Estimates, from a fitted model

Columns: ML-estimated melting point [kelvins]; ML-estimated rigidity modulus [GPa]; ML-estimated formation enthalpy [eV/atom]
Re2O5 (rhenium(V) oxide), 1800, 122, -1.57
Lu2Al4Cu3Si9, 1200, 58, -0.29
Cs3SmBr6, 1100, 6.0, -2.17
Na2SiS3, 980, 12.8, -1.23
Sc3PdAs7, 1400, 49.8, -0.84
Tl2Au3, 770, 16.6, -0.05
HoRhSe3, 1600, 41.3, -1.23
PbCl3, 530, 9.2, -0.99